Properties predicted by machine learning for materials that may not exist (not calculations).

Formula  Space group  Case  Functional  Remark  Result
trigonal NiSrCaF6  P321  -  ML-r2SCAN  -  incompressibility 73 GPa
orthorhombic AgSn4  Ccce  -  ML-r2SCAN  -  α_V/3 at room temperature 22 10⁻⁶/K
orthorhombic Ba3O2Te  Immm  -  ML-HSE06  -  predicted band-gap energy 2.5 eV
amorphous GeTeSe (atomic ratio Ge:Te:Se = 33:14:53)  -  -  ML-r2SCAN with HSE06's shift  a learned potential made the glass; this method failed a lab check  predicted Tauc-plot optical bandgap 1.2 eV
amorphous Al15.6Hf12.4Mg12O60.1  -  -  ML-r2SCAN+rVV10  a learned potential made the glass  Young's modulus of elasticity 143 GPa
BaAlAsSe3  R-3c  Br on Se's site, in the growth that favours it most  ML-r2SCAN with HSE06 band edges  further charges may be stable  formation energy with the Fermi level at midgap 1.0 eV
TaC  Fm-3m  -  ML-r2SCAN  -  bulk resistivity at room temperature 17 μΩ-cm
Sr3MgTaNbO9  P3m1  -  ML-r2SCAN  -  static k value 39
hexagonal MgPdAl  P6_3/mmc  -  ML-r2SCAN  -  G 39 GPa
tetragonal Mg3Si2  P4/mbm  -  ML-r2SCAN  -  predicted band-gap energy 0.0 eV
BaCaTe2  R-3m  (10-14) surface  ML-r2SCAN+rVV10  -  valence band maximum below the vacuum level 4.6 eV
tetragonal HPtP3  I4mm  -  ML-r2SCAN  -  bulk resistivity at room temperature 30 μΩ-cm
amorphous Mg46Al36Si18 oxide  -  -  ML-r2SCAN  a learned potential made the glass  formation energy per atom -3.0 eV/atom
Ce6In3CuTe9Se5  P1  -  ML-r2SCAN  -  predicted band-gap energy 0.4 eV
monoclinic Zn2Sn3Nb2O13  P2_1/c  -  ML-DD-r2SCANH with r2SCAN's spin-orbit coupling  -  predicted band-gap energy 4.8 eV
orthorhombic Zr6N4Se  Cmcm  -  ML-r2SCAN  -  ΔE_f -1.7 eV/atom